(111) Ga₃As surface [Pm3̄n, #223] / ML-r²SCAN / surface energy: 0.3 J/m^2
Pd(111) in contact with LaGaO₃(010) / ML-r²SCAN+rVV10 with HSE06 band edges / n-type Schottky barrier: 3.4 eV
Ho₂CrO₂S₄ [P1̄, #2], S-site Al (Al_S) / ML-r²SCAN with HSE06 band edges (remark: further charges may be stable; 4f levels left out) / donor level (0/+) above Ev: 1.1 eV
(101̄0) silver gallium oxide surface [P6₃/mmc, #194] / ML-r²SCAN / surface energy: 0.9 J/m^2
Sc₇MnGeAu₂S₇ [P3̄m1, #164], S–Au antisite pair, charge: 0 / ML-r²SCAN+rVV10 / close anti-site pair energy: 1.8 eV
AlV₂SiGe₂Au₁₈ [C2, #5] / ML-r²SCAN / free-carrier plasma frequency: 2.9 eV
(SiO2)0.925(La2O3)0.075 glass / ML-r²SCAN (remark: a learned potential made the glass) / predicted energy gap including band tails: 4.6 eV
GdAsO₄·H₂O [C2/c, #15] / ML-HSE / predicted E_gap: 6.3 eV
Na3Li(C2O4)2 [P1] / ML-r²SCAN+rVV10 (remark: without LO-TO splitting) / highest phonon wavenumber at q = 0 (without LO–TO splitting): 1729 cm⁻¹
Ge(SO3)2 [P21/c], O vacancy / ML-r²SCAN with HSE06 band edges (remark: further charges may be stable) / acceptor level (-/0) above Ev: 4.1 eV
F-43m AlSb(110) on P-4m2 AlInP2(100) [zincblende (110)] / ML-r²SCAN+rVV10 with HSE06 band edges / valence band offset Ev(film) − Ev(substrate): 0.6 eV
(010) Ho₂AsN surface [Pmmn, #59] / an ML model of the study of adsorption in HSE06+D4 (starting from r²SCAN's structures) / H* adsorption energy ΔE_ads (hybrid DFT, HSE06+D4): -0.4 eV
Nb(110) [Im3̄m] on RuAs₂(101) [Pnnm] / ML-r²SCAN+rVV10 (remark: this method failed a lab check) / work of separation: 4.1 J/m^2
Pd₆GaSb₂ [P6̄2m, #189] / ML-r²SCAN / ΔEf: -0.5 eV/atom
(100) BaCd₃Se₄ surface [P4̄3m, #215], from the bulk band edges / ML-HSE / valence band maximum below the vacuum level: 5.5 eV
MgGaS₂Cl [P3̄m1, #164], Cl vacancy (V_Cl) / ML-r²SCAN+rVV10 with HSE06 band edges (remark: further charges may be stable) / acceptor level (-/0) above Ev: 2.6 eV
Be(101̄0) [P6₃/mmc]/Bi₂In₄S₉(001) [P2₁/m] / ML-r²SCAN+rVV10 with HSE06 band edges (remark: this method failed a lab check) / n-type Schottky barrier: 0.4 eV
CrTiMoO₆ [P2₁/c, #14] / ML-r²SCAN+U / ΔEf: -2.5 eV/atom
amorphous La81Ga19 oxide / ML-r²SCAN with HSE06's shift (remark: a learned potential made the glass; this method failed a lab check) / predicted optical gap E_opt from Tauc extrapolation: 4.9 eV
a-Si₀.₅₈Ba₀.₂₅Ti₀.₁₇O₁.₇₅ / ML-r²SCAN+rVV10 (remark: a learned potential made the glass) / elastic modulus: 59 GPa
PrHgZr [P63/mmc], (10-12) surface / ML-r²SCAN / meta-GGA (r2SCAN) adsorption energy for *H: -1.0 eV
Ba₂CrO₄ [I4/mmm, #139] / ML-GGA-PBEsol / electrical resistivity at 300 K: 79 μΩ cm
Ba₉SrMg₁₅Zn₆ [Cmcm, #63] / ML-r²SCAN / shear modulus G: 12 GPa
Co(0001)/single-layer Bi₂Te₃ contact / ML-r²SCAN+rVV10 / rigid work of separation: 1.4 J/m^2